ML estimates for real and hypothetical materials (not first-principles results):

Within ML-r2SCAN+rVV10 and r2SCAN, Sr4OCl6 (P6_3mc, No. 186) is found to have a maximum thickness-mode electromechanical coupling coefficient k_t² of 1.0 %. GdPtTaO6 (P312, No. 149) was studied in ML-DFT (r2SCAN), where its maximum thickness-mode electromechanical coupling coefficient k_t² equals 0.3 %.